These calculated values have been blurred a little, so none is exact

Crystal	Symmetry	System	Theory	Remark	Result
α-quartz SiO2	-	Zr occupying one Si site as a nearest neighbour of S substituting for O	approximate HSE06	some electrons of S_O–Zr_Si(-2) may be the host's own	-1/-2 thermodynamic level (from VBM) 7.44 eV
monoclinic ZrO2	-	Ca at a Zr site next to Nb substituting for Zr	approximate HSE06	the host may rearrange around Ca_Zr(0)	binding energy (positive if they attract) (between neutral defects) 2.28 eV
4H-SiC	P63mc	vanadium (V, which isn't a vacancy) on Si's site next to interstitial H	approximate HSE	-	E_bind (positive = bound) for vanadium_Si⁻¹ + H_i⁻¹ -> (vanadium_Si-H_i)⁻² 0.37 eV
θ-Al2O3	-	first-neighbour pair formed by Ga on the Al sublattice and a single N atom replacing O	approximate HSE06	-	binding energy evaluated at the valence band's top -0.54 eV